Learned estimates of DFT results for real and hypothetical materials (not calculations).

ML-DFT (r2SCAN) run on La2SeF4 in #166 finished: ε∞ = 4.09
ML-DFT (r2SCAN) run on Ag2Cu2TeO6 in C2/m, at 300 K finished: kL (no isotope scattering) = 6.1 W/(m·K)
ML-DFT (r2SCAN) run on BeGeAsP in #9 finished: G-modulus = 64 GPa
ML-DFT (r2SCAN) run on Ca3Zn4Cd4S11 in P-31m finished: isotropic average of the lattice thermal conductivity tensor at 300 K without isotopic disorder (phonon Boltzmann equation, r2SCAN meta-GGA) = 2.93 W/(m·K)
ML-r2SCAN+rVV10 run on amorphous Si25.7Y11.5O50.8N11.9 (remark: a learned potential made the glass) finished: material density = 3.46 g/cm3
ML-r2SCAN+rVV10 run on Pu7CuSb24Se48 in #8 finished: ΔEf = -0.60 eV atom⁻¹
ML-DFT (r2SCAN) run on Sr5FeCuTi5O18 in P3 finished: bulk modulus B = 165 GPa
ML-DFT (r2SCAN) run on amorphous Mg19.4Zn17.5In10.4O52.6 (remark: a learned potential made the glass) finished: dielectric constant κ (static) = 12.2
an ML model of a dielectric-dependent hybrid + SOC run on β-Ga2O3/β-(AlxGa1−x)2O3 (x = 0.75) heterojunction, (001) orientation, at the in-plane lattice constant of β-Al0.5In0.25Ga1.25O3 (remark: this method failed a lab check) finished: conduction band step from β-Ga2O3 to β-Al1.5Ga0.5O3 = 1.25 eV
ML-DFT (r2SCAN) run on Na2ZnSiTe4 in I-42m, (110) surface finished: ionization energy = 3.93 eV
ML-DFT (r2SCAN) run on copper, dilute-limit Sr incorporation finished: solution energy relative to the elemental solute = 2.96 eV
ML-hybrid DFT (HSE06) run on Gd2MoO6 (011) in #19, from the bulk band edges finished: ionization energy = 7.67 eV
ML-r2SCAN+rVV10 run on Pt(111) on Ti-ended TiB2(0001) (aluminium diboride structure) (remark: this method failed a lab check) finished: W_sep = 6.21 J/m^2
ML-DFT (r2SCAN) run on solid solution of potassium in gold at a temperature of 550 K finished: free energy of grain boundary segregation = -0.98 eV
ML-r2SCAN with HSE06's shift run on amorphous gallium-tellurium-selenium (32 at.% Ga, 55 at.% Te and 13 at.% Se) (remark: a learned potential made the glass; this method failed a lab check) finished: predicted optical gap E_opt from Tauc extrapolation = 0.87 eV
ML-DFT (r2SCAN) run on neodymium oxyselenide in #164 finished: εs = 13.8
ML-HSE06, on the structure from r2SCAN run on Gd2Ta2O5N2 in I4122 finished: ion-clamped dielectric constant from the HSE06 hybrid functional = 5.13
ML-hybrid DFT (HSE06) run on Ca3SnSbPb2I9 in #166 finished: predicted VBM–CBM gap = 1.81 eV
ML-r2SCAN with HSE06 band edges run on Si(001)–Ti3Rh5 interface (remark: this method failed a lab check) finished: Schottky barrier to the conduction band = 0.57 eV
ML-r2SCAN+rVV10 run on C-terminated Ti3AlC(001) (antiperovskite structure)–Al(111) interface (remark: this method failed a lab check) finished: W_sep = 2.62 J/m^2
ML-RPBE run on NiMn7O16 (201) in #10 finished: energy of adsorption of OOH (GGA-RPBE) = 4.09 eV
ML-hybrid DFT (HSE06) run on HfZr2RuO8 in Pmma finished: ΔEf = -2.91 eV atom⁻¹
ML-r2SCANh run on Na3In3SnO8 in #166 finished: ΔEf = -1.85 eV atom⁻¹
ML-DFT (r2SCAN) run on Na2Sr3Si4O12 in #12, T/K = 300 finished: kL (no isotope scattering) = 1.82 W/(m·K)